Approximate values from a learned model for materials that may not exist (not calculations)

According to ML-r2SCAN meta-GGA, monoclinic Au₁₁BaGa₁₆Ru₃Sc₃ (C2/m) has a SOC-corrected cohesive energy of 3.8 eV/atom. At the ML-r2SCAN meta-GGA level, orthorhombic Ag₃GaMgMn₄Si₃ (Pnma) shows a SOC-corrected cohesive energy of 3.5 eV/atom.